Estimates, from a fitted model

For each compound: ML-estimated room-temperature thermal conductivity [W/(m K)]; ML-estimated heat of formation [eV/atom]
CdCl₆Tc: 1.15, -1.08
MoPSm: 10.4, -0.97
AgBi₃CeTi₂: 1.20, -0.52
MgAgP: 2.02, -0.42
BiH₂K₃S₄: 0.67, -0.80
MgSnP2: 7.8, -0.42
Ca₃GaLiO₁₁Ti₃: 1.78, -3.17
CaCu₂Sb₂: 23.7, -0.47
CdSb₂Si: 4.68, -0.03
TlBr2F: 0.52, -0.96
Co₃Cs₂Hf₃Sb₆: 3.07, -0.50
Ni₃O₉W₂: 5.1, -1.86
KLaSb₃: 6.6, -0.78
F₁₀H₂INPt: 0.84, -1.25
Zr₁.₁₂In₀.₁₉₆Sb₀.₉Ir₀.₇₈₄: 3.21, -0.90
O₃SiSn: 9.8, -2.40
Ge₂Hg₂O₇: 3.12, -1.21
Ga₂S₅Zn₂: 3.14, -0.93
KY₀.₁₇Lu₀.₈₃F₄: 2.36, -3.98
InBr₀.₂₅Cl₀.₇₅O: 3.72, -1.66
Gd4ReC2Br3: 2.23, -1.17
PdS₆Ti₂ (C2/m, #12): 9.7, -1.06
CdGeK₂Te₄ (I4̄2m, #121): 0.67, -0.68
CuIn₀.₂Al₀.₈Te₂: 2.96, -0.43